Neural-network predictions for known or invented materials.

When O_i migration in O19Pr6Sn2Zr4 (space group #12) (path: the easiest) is calculated with ML-r2SCAN on a learned potential's paths, the E_mig is 1.41 eV.
We ran ML-r2SCAN on a learned potential's paths on Ti_i migration in O12Pd2Sn3Ti (space group #5) (ion charge: 4, path: the easiest) and found that its E_mig is 1.97 eV.
We ran ML-HSE06 on a learned potential's paths on Cd migration by the vacancy mechanism in Hg2CdTe3 (space group Cc) (charge: 2, path: the easiest) and found that its E_mig is 1.05 eV.
We ran ML-r2SCAN on a learned potential's paths on Cu_i migration in CuMn3Mo4N2Ni (space group #221) (path: the easiest) and found that its E_mig is 0.60 eV.
When Ge vacancy diffusion in GeSi2 (space group #138) (path: the easiest) is calculated with ML-r2SCAN+rVV10 on a learned potential's paths, the E_mig is 0.81 eV.
When O_i migration in CeGdO3 (space group #62) (ion charge: -2, path: the easiest) is calculated with ML-r2SCAN+U on a learned potential's paths, the E_mig is 0.85 eV.
When Nb vacancy diffusion in Nb12O33W (space group #5) (ion charge: -1, path: the easiest) is calculated with ML-r2SCAN on a learned potential's paths, the E_mig is 2.33 eV.
We ran ML-r2SCAN on a learned potential's paths on O migration by the vacancy mechanism in Ca3Sn2O7 (space group Cmcm) (charge: -2, path: the easiest) and found that its E_mig is 0.68 eV.
We ran ML-HSE06 on a learned potential's paths on Mn_i migration in CdMnTe2 (space group #26) (ion charge: 2, path: the easiest) and found that its E_mig is 0.66 eV.
When O migration by the vacancy mechanism in V3O4 (space group P63/m) (path: the easiest) is calculated with ML-r2SCAN on a learned potential's paths, the E_mig is 1.28 eV.
When S migration by the vacancy mechanism in Fe2S3 (space group R-3c) (charge: -2, path: the easiest) is calculated with ML-HSE06 on a learned potential's paths, the E_mig is 1.12 eV.
We ran ML-r2SCAN on a learned potential's paths on Ru vacancy diffusion in HgMn7RuSn (space group #160) (path: the easiest) and found that its E_mig is 2.03 eV.